# ML estimates for possibly hypothetical materials

Formula	Method	Result
monoclinic SrBi2O4(100)/orthorhombic yttrium orthoaluminate (001) interface	ML-r2SCAN+rVV10 with HSE06 band edges	Ev(SrBi2O4) - Ev(YAlO3) 1.06 eV
cubic indium arsenide (110)/cubic cobalt chromite (110) interface	ML-r2SCAN+rVV10 with HSE06 band edges	Ev(InAs) - Ev(CoCr2O4) 1.41 eV
orthorhombic iron diselenide (001)/hexagonal indium nitride (10-10) interface	ML-r2SCAN+rVV10 with HSE06 band edges	Ev(FeSe2) - Ev(InN) 0.63 eV
ferroelectric orthorhombic zirconia(210)/rhombohedral iron borate (0001) interface	ML-r2SCAN+rVV10 with HSE06 band edges	Ev(ZrO2) - Ev(FeBO3) 0.60 eV
perovskite yttrium chromite (100)/orthorhombic Sr2SnS4(010) interface, fit 2	ML-r2SCAN+rVV10 with HSE06 band edges	Ev(YCrO3) - Ev(Sr2SnS4) -0.40 eV
orthorhombic BaCu2Se2(101)/cubic sodium fluoride (100) interface	ML-r2SCAN+rVV10 with HSE06 band edges	Ev(BaCu2Se2) - Ev(NaF) 5.13 eV
trigonal beryllium fluoride (10-11)/cubic barium zirconate (100) interface	ML-r2SCAN+rVV10 with HSE06 band edges	Ev(BeF2) - Ev(BaZrO3) -4.29 eV
cuprite cuprous oxide (110)/hexagonal molybdenum diselenide (0001) interface, fit 2	ML-r2SCAN+rVV10 with HSE06 band edges	Ev(Cu2O) - Ev(MoSe2) 0.32 eV
tetragonal zinc germanium phosphide (100)/cuprite cuprous oxide (111) interface	ML-r2SCAN+rVV10 with HSE06 band edges	Ev(ZnGeP2) - Ev(Cu2O) 0.34 eV
Pnma NaMgF3(001) on Pm-3m Rb3AuO(110)	ML-r2SCAN+rVV10 with HSE06 band edges	Ev(NaMgF3) - Ev(Rb3AuO) -6.44 eV
orthorhombic lead zirconate (100)/cubic rubidium oxide (110) interface	ML-r2SCAN+rVV10 with HSE06 band edges	Ev(PbZrO3) - Ev(Rb2O) -1.16 eV
R3c Ag3AsS3(11-20) on P42/mnm MgF2(110)	ML-r2SCAN+rVV10 with HSE06 band edges	Ev(Ag3AsS3) - Ev(MgF2) 5.76 eV